Machine-learning estimates, not calculations

{"compound": "HfO2", "space_group": "Pca21", "system": "W on Hf's site next to Zr on Hf's site", "method": "estimated HSE06", "remark": "shallow levels aren't counted", "transition level ε(-3/-4) measured from the VBM [eV]": 5.4}
{"compound": "corundum (Al2O3)", "system": "Nb-vacancy pair (Nb_Al–V_O)", "method": "surrogate HSE06", "remark": "shallow levels aren't counted", "transition level ε(+1/0) measured from the VBM [eV]": 5.14}
{"compound": "monoclinic ZrO2", "system": "Sc-O pair (Sc_Zr–O_i)", "method": "ML-estimated HSE06", "remark": "shallow levels aren't counted", "transition level ε(0/-1) measured from the VBM [eV]": 1.3}
{"compound": "cubic diamond (C)", "system": "B-Zn pair (B_C–Zn_C)", "method": "estimated HSE06", "remark": "shallow levels aren't counted", "transition level ε(-2/-3) measured from the VBM [eV]": 5.27}
{"compound": "HfZrO4", "space_group": "Pc", "system": "Ba on Hf's site next to Mg on Zr's site, an ordered alloy", "method": "ML-HSE06", "remark": "shallow levels aren't counted", "transition level ε(0/-2) measured from the VBM [eV]": 1.43}
{"compound": "wurtzite ZnO", "space_group": "P63mc", "system": "C on Zn's site next to interstitial Li", "method": "estimated HSE06", "remark": "shallow levels aren't counted", "transition level ε(+3/+1) measured from the VBM [eV]": 1.7}
{"compound": "wurtzite GaN", "space_group": "P63mc", "system": "C on Ga's site next to Si on N's site", "method": "ML-HSE06", "remark": "shallow levels aren't counted", "transition level ε(+3/+2) measured from the VBM [eV]": 0.56}
{"compound": "4H-SiC", "space_group": "P63mc", "system": "Pd on Si's site next to Zn on C's site", "method": "ML-predicted HSE06", "remark": "shallow levels aren't counted", "transition level ε(0/-1) measured from the VBM [eV]": 1.35}
{"compound": "alpha-quartz SiO2", "space_group": "P3221", "system": "B on Si's site next to Re on Si's site", "method": "ML-predicted HSE06", "remark": "shallow levels aren't counted", "transition level ε(0/-1) measured from the VBM [eV]": 5.32}
{"compound": "bixbyite In2O3", "space_group": "Ia-3", "system": "Fe-vacancy pair (Fe_In–V_In)", "method": "surrogate HSE06", "remark": "shallow levels aren't counted", "transition level ε(+2/+1) measured from the VBM [eV]": 0.47}
{"compound": "wurtzite AlN", "space_group": "P63mc", "system": "Sn-Zn pair (Sn_Al–Zn_Al)", "method": "surrogate HSE06", "remark": "shallow levels aren't counted", "transition level ε(+1/0) measured from the VBM [eV]": 0.41}
{"compound": "indium gallium zinc oxide InGaZnO4", "space_group": "P2/m", "system": "Al-Zn pair (Al_Zn–Zn_Ga), ordered alloy phase", "method": "estimated HSE06", "remark": "shallow levels aren't counted", "transition level ε(+1/0) measured from the VBM [eV]": 0.27}